A fitted model's guesses for real and hypothetical materials (not calculations):

According to ML-DD-RSH-CAM, interstitial N in C15H11NO2 (space group P-1) (remark: further charges may be stable) has a (+/0) defect level above the top of the valence band of 1.4 eV.
According to ML-r²SCAN+rVV10 with HSE06 band edges, the Fd3̄m ZnGa₂O₄(110)/P4₂/m PdS(001) heterojunction, fit 3 has a valence band step from PdS to ZnGa₂O₄ of -2.1 eV.
At the ML-HSE06 hybrid DFT level, a N vacancy (V_N) in BeGeN₂ (space group Pna2₁, #33) (remark: further charges may be stable) shows a (+/0) defect level above the top of the valence band of 3.2 eV.
At the ML-r²SCAN+rVV10 level, a-Zr-Hf-La-O (cation ratio Zr:Hf:La = 60:23:17) (remark: a learned potential made the glass) shows a density (d) of 6.5 g/cm3.
According to ML-r2SCAN meta-GGA, Ni3Ir2Cu (space group Fddd) has a plasma frequency of 3.6 eV.
According to ML-r²SCAN+U, Ca2CoSnO6 (space group P4/mmm) has a ΔE_f of -2.1 eV/atom.
At the ML-DD-RSH-CAM level, a Mg dopant on a Na site (Mg_Na) in Na₂Se (space group Fm3̄m, #225) (remark: further charges may be stable) shows a (+/0) defect level above the top of the valence band of 4.1 eV.
At the ML-r²SCAN+U level, K16Fe4Mo3O19 (space group P21/c) (remark: without LO-TO splitting) shows a maximum zone-center phonon frequency (no LO-TO splitting) of 822 cm^-1.